| crystal | space group | system | method | remark | result |
|---|---|---|---|---|---|
| InAgPd₂Br₇ | P-4m2 | - | ML-r2SCAN+rVV10 | - | formation energy -0.5 eV atom⁻¹ |
| Cs₃RbCr₂O₈(201) surface | P-42m | - | ML-r²SCAN | - | γ_surf 0.2 J/m² |
| AcO_x-inserted amorphous SiO₂/HfO₂ | - | - | ML-r²SCAN | a learned potential made the glass; this method failed a lab check; the HfO2 is largely crystalline | ΔVt -0.60 V |
| BeAlInSi₂S₈ | P2₁/c | - | ML-r²SCAN | - | hole mass 4 m₀ |
| HgS | P6₃mc | S vacancy diffusion, ion charge: -2, path: the easiest | ML-r2SCAN on a learned potential's paths | - | E_mig 0.6 eV |
| glassy silicon zirconium germanium oxynitride (Zr/(Si+Zr+Ge) = 0.22, Ge/(Si+Zr+Ge) = 0.03, N/(N+O) = 0.16) | - | - | ML-r2SCAN with HSE06's shift | a learned potential made the glass; this method failed a lab check | estimated optical gap E_opt from Tauc extrapolation 4.6 eV |
| Zr₂TiGe₂ | P4/mbm | - | ML-r2SCAN+rVV10 | - | compression modulus 135 GPa |
| TbBiCl₆ | Amm2 | - | ML-r2SCAN+rVV10 | - | electron band mass 1.2 m₀ |
| CsSn₄LaSe₆ | I4₁/amd | temperature: 300 | ML-r2SCAN+rVV10 | - | direction-averaged phonon thermal conductivity of the isotopically pure crystal at room temperature from the Boltzmann transport equation with r2SCAN 0.7 W/(m K) |
| CaGeB₂O₆ | P2₁ | - | ML-r²SCAN | without LO-TO splitting | highest optical phonon frequency at Γ 1378 cm-1 |
| Ni(111) on NaCl(001) (rock salt structure) | - | - | ML-r2SCAN+rVV10 with HSE06 band edges | - | barrier height ΦBn 2.7 eV |
| YPd5Ir2 | I4/mmm | neutral Pd vacancy, Pd-rich | ML-r²SCAN | - | energy of formation 1.1 eV |